Machine-learning estimates for real and hypothetical materials (not simulated directly).

When CdAlBa(101) surface (No. 62) is calculated with ML-r2SCAN, the surface energy per unit area is 0.44 J/m².
When SnInSb(11-20) surface (No. 156) is calculated with ML-r²SCAN+rVV10, the surface energy per unit area is 0.57 J/m².
We ran ML-r2SCAN on the (331) surface of Mn2ZrZn (Fm-3m) and found that its surface energy per unit area is 1.64 J/m².
We ran ML-r2SCAN on IrW3(111) surface (No. 223) and found that its surface energy per unit area is 3.35 J/m².
When InScZnO4(013) surface (No. 74) is calculated with ML-r2SCAN, the surface energy per unit area is 1.37 J/m².
When La2N(10-17) surface (No. 166) is calculated with ML-PBEsol, the surface energy per unit area is 0.73 J/m².
When Ni4Ho3Y3(112) surface (No. 115) is calculated with ML-r2SCAN, the surface energy per unit area is 1.17 J/m².
When AlAs(210) surface (No. 55) is calculated with ML-r2SCAN, the surface energy per unit area is 0.73 J/m².